Approximate values from a learned model for real and hypothetical materials:

At the ML-DFT-r2SCAN level, Ba$_{3}$YIn$_{2}$B$_{3}$O$_{12}$ (space group P1, #1) (T/K = 300) shows a κ$_{L}$ (isotopically pure) of 2.00 W/m·K.

According to ML-DFT-r2SCAN, C$_{2}$H$_{7}$N$_{4}$SBr (space group P$\bar{1}$, #2) (T/K = 300) has a κ$_{L}$ (isotopically pure) of 1.47 W/m·K.

At the ML-DFT-r2SCAN level, Al$_{2}$ZnGa$_{2}$Te$_{6}$ (space group P1, #1) (T/K = 300) shows a κ$_{L}$ (isotopically pure) of 4.4 W/m·K.

At the ML-DFT-r2SCAN level, Zn4SiN4 (space group P21/m) (at 300 K) shows a κ$_{L}$ (isotopically pure) of 3.5 W/m·K.

According to ML-DFT-r2SCAN, CaLu$_{5}$Sc$_{5}$SiO$_{18}$ (space group Pmc2$_{1}$, #26) has a mean κ$_{lat}$ at 300 K with no phonon–isotope scattering (r2SCAN phonon BTE) of 2.17 W/m·K.

At the ML-DFT-r2SCAN level, K$_{4}$Ge$_{3}$Mo$_{4}$As$_{4}$O$_{26}$ (space group I$\bar{4}$3d, #220) (T/K = 300) shows a κ$_{L}$ (isotopically pure) of 1.16 W/m·K.

At the ML-DFT-r2SCAN level, Cu$_{2}$Au$_{2}$TiS$_{4}$ (space group P4$_{2}$/mcm, #132) (T/K = 300) shows a κ$_{L}$ (isotopically pure) of 1.20 W/m·K.

At the ML-r2SCAN+rVV10 level, Sr$_{7}$Sb$_{2}$As$_{2}$Pt$_{2}$ (space group P2$_{1}$/m, #11) (T/K = 300) shows a κ$_{L}$ (isotopically pure) of 0.98 W/m·K.

According to ML-DFT-r2SCAN, CaLa4HfZn2O11 (space group P21/c) (at 300 K) has a κ$_{L}$ (isotopically pure) of 2.05 W/m·K.

At the ML-r2SCAN+rVV10 level, Li$_{4}$Si$_{6}$TeS (space group P2$_{1}$/c, #14) (T/K = 300) shows a κ$_{L}$ (isotopically pure) of 4.3 W/m·K.

At the ML-r2SCAN+rVV10 level, GaSiSe (space group R-3m) (at 300 K) shows a κ$_{L}$ (isotopically pure) of 26.7 W/m·K.

According to ML-DFT-r2SCAN, arsenopyrite-type RuSbS (T/K = 300) has a κ$_{L}$ (isotopically pure) of 23.2 W/m·K.

At the ML-r2SCAN+rVV10 level, MnCaTe$_{2}$ (space group Pm, #6) (T/K = 300) shows a κ$_{L}$ (isotopically pure) of 2.60 W/m·K.

According to ML-DFT-r2SCAN, Cu$_{2}$InSiSeS$_{3}$ (space group Cm, #8) has a mean κ$_{lat}$ at 300 K with no phonon–isotope scattering (r2SCAN phonon BTE) of 4.2 W/m·K.

At the ML-r2SCAN+U level, Mg24Nb7VO32 (space group I4mm) (at 300 K) shows a κ$_{L}$ (isotopically pure) of 16.6 W/m·K.

According to ML-DFT-r2SCAN, Zn$_{2}$Sn$_{3}$O$_{8}$ (space group C2/m, #12) has a mean κ$_{lat}$ at 300 K with no phonon–isotope scattering (r2SCAN phonon BTE) of 16.2 W/m·K.

At the ML-DFT-r2SCAN level, Gd$_{6}$CrO$_{12}$ (space group R$\bar{3}$, #148) shows a mean κ$_{lat}$ at 300 K with no phonon–isotope scattering (r2SCAN phonon BTE) of 2.83 W/m·K.

According to ML-DFT-r2SCAN, Rb2KInF6 (space group P21/c) has a mean κ$_{lat}$ at 300 K with no phonon–isotope scattering (r2SCAN phonon BTE) of 0.69 W/m·K.

At the ML-r2SCAN+rVV10 level, TiGe2N4 (space group P-3m1) (temperature: 300) shows a mean κ$_{lat}$ at 300 K with no phonon–isotope scattering (r2SCAN phonon BTE) of 61 W/m·K.

At the ML-r2SCAN+rVV10 level, RbLaZnTe3 (space group Cmcm) (at 300 K) shows a κ$_{L}$ (isotopically pure) of 0.81 W/m·K.

According to ML-DFT-r2SCAN, Mg$_{2}$AlZn$_{6}$InSnO$_{12}$ (space group Pca2$_{1}$, #29) (T/K = 300) has a κ$_{L}$ (isotopically pure) of 4.3 W/m·K.

According to ML-DFT-r2SCAN, AlRhTiO$_{6}$ (space group P1, #1) (T/K = 300) has a κ$_{L}$ (isotopically pure) of 9.5 W/m·K.

According to ML-DFT-r2SCAN, double perovskite Sr$_{2}$YSbO$_{6}$ has a mean κ$_{lat}$ at 300 K with no phonon–isotope scattering (r2SCAN phonon BTE) of 3.6 W/m·K.

At the ML-DFT-r2SCAN level, BaPbZr2(BO3)4 (space group R-3c) shows a mean κ$_{lat}$ at 300 K with no phonon–isotope scattering (r2SCAN phonon BTE) of 1.52 W/m·K.

According to ML-r2SCAN+rVV10, Zn$_{7}$CoSe$_{8}$ (space group F$\bar{4}$3m, #216) has a mean κ$_{lat}$ at 300 K with no phonon–isotope scattering (r2SCAN phonon BTE) of 18.6 W/m·K.

According to ML-r2SCAN+rVV10, Rb$_{4}$Ce$_{3}$YS$_{8}$ (space group R$\bar{3}$m, #166) (T/K = 300) has a κ$_{L}$ (isotopically pure) of 3.01 W/m·K.

At the ML-r2SCAN+rVV10 level, Zn3MgS4 (space group I-42m) (temperature: 300) shows a mean κ$_{lat}$ at 300 K with no phonon–isotope scattering (r2SCAN phonon BTE) of 19.7 W/m·K.

At the ML-DFT-r2SCAN level, MgSc$_{2}$Ga$_{2}$O$_{7}$ (space group P6$_{3}$mc, #186) (T/K = 300) shows a κ$_{L}$ (isotopically pure) of 16.0 W/m·K.

According to ML-DFT-r2SCAN, Cu$_{2}$BeGeS$_{4}$ (space group Pmn2$_{1}$, #31) has a mean κ$_{lat}$ at 300 K with no phonon–isotope scattering (r2SCAN phonon BTE) of 9.1 W/m·K.

At the ML-r2SCAN+U level, Na2GeOSe2 (space group Cmc21) (at 300 K) shows a κ$_{L}$ (isotopically pure) of 1.43 W/m·K.

According to ML-DFT-r2SCAN, Sr$_{10}$Co$_{2}$N$_{5}$ (space group Pm, #6) (T/K = 300) has a κ$_{L}$ (isotopically pure) of 1.60 W/m·K.

At the ML-r2SCAN+rVV10 level, CsErZnTe$_{3}$ (space group Cmcm, #63) (T/K = 300) shows a κ$_{L}$ (isotopically pure) of 1.19 W/m·K.